These calculated values have been blurred a little, so none is exact

When substitutional Bi next to the F interstitial in germanium (Ge) is calculated with approximate HSE, the binding energy of the complex (energy released on pairing) for E_F at the CBM is 0.29 eV.
When diffusion of interstitial Mn in orthorhombic hafnium(IV) oxide (HfO2) (Pca21) (polar orthorhombic, q=+3, unpaired electrons: 4) is calculated with approximate r²SCAN (remark: r2SCAN's barrier changed by +0.44 eV from the smaller supercell to the larger, so it may not be converged in the cell's size), the ΔE_m ([0 0 1] direction) is 2.5 eV.
We ran approximate HSE on diffusion of interstitial Si in cadmium(II) telluride (CdTe) (q=0) and found that its migration barrier for 3D percolation is 0.84 eV.
When a substitutional Al impurity at the Ga site next to a substitutional Sn impurity at the Ga site in β-gallium sesquioxide is calculated with approximate HSE, the binding energy of the complex (energy released on pairing) for Fermi level at the host's own trapped hole's level is -0.32 eV.
When Mg migration by the interstitial mechanism in BAs (F-43m) (zinc-blende, charge +2) is calculated with approximate r²SCAN, the migration barrier for 3D percolation is 1.77 eV.
When diffusion of interstitial Pt in hexagonal carborundum (SiC) (P63mc) (4H, q=0) is calculated with approximate HSE, the migration energy in the (0 0 1) plane is 0.5 eV.
We ran approximate HSE on B on Si's site next to N on Si's site in diamond cubic Si (Fd-3m) and found that its binding energy of the complex (energy released on pairing) for E_F at the CBM is -0.4 eV.
We ran approximate HSE on a substitutional Hf impurity at the Al site next to an Al monovacancy in rhombohedral lanthanum aluminium oxide and found that its binding energy of the complex (energy released on pairing) for neutral pair from neutral constituents is 4 eV.
We ran approximate r²SCAN on diffusion of interstitial Ru in orthorhombic disilicon dinitride oxide (Si2N2O) (Cmc21) (orthorhombic, q=+1, unpaired electrons: 3) and found that its ΔE_m ([0 0 1] direction) is 0.61 eV.
We ran approximate r²SCAN on vacancy-mediated F diffusion on the O sublattice in zinc monoxide (ZnO) (q=+1) and found that its migration energy in the (0 0 1) plane is 2.13 eV.
We ran approximate HSE on F on O's site next to Sr on Hf's site in HfZrO4 (Pc) (an ordered alloy) (remark: the host may rearrange around F_O–Sr_Hf(+1)) and found that its (+1/-1) CTL above the VBM is 1.35 eV.
When a substitutional Al impurity at the Zr site next to an O monovacancy in monoclinic zirconium(IV) oxide is calculated with approximate HSE, the binding energy of the complex (energy released on pairing) for Al_{Zr}[-1] + V_{O}[+1] ⇌ (Al_{Zr}-V_{O})[0] is 0.41 eV.
We ran approximate HSE on a substitutional Zr impurity at the In site next to the H interstitial in bixbyite diindium trioxide and found that its binding energy of the complex (energy released on pairing) for Zr_{In}[+1] + H_{i}[+1] ⇌ (Zr_{In}-H_{i})[+2] is -0.64 eV.
We ran approximate HSE on Al on C's site next to interstitial H in C (Fd-3m) and found that its binding energy of the complex (energy released on pairing) for Al_{C}[-1] + H_{i}[+1] ⇌ (Al_{C}-H_{i})[0] is 2.35 eV.
When Ga migration by the vacancy mechanism in Y2O3 (Ia-3) (bixbyite, on Y's site, paired with a vacancy of Y, charge -3) is calculated with approximate r²SCAN, the migration barrier for 3D percolation is 2.47 eV.
When N on O's site next to interstitial Cu in α-quartz SiO2 (P3221) is calculated with approximate HSE, the binding energy of the complex (energy released on pairing) for neutral pair from neutral constituents is 4.82 eV.